{"compound": "HfPt2Zn20", "space_group": "Cmmm", "method": "ML-r²SCAN", "cohesive energy [eV/atom]": 2.21}
{"compound": "Hf3Nb3CrNi7N3O25", "space_group": "Amm2", "method": "ML-r2SCAN+U", "predicted least direct gap [eV]": 0.75}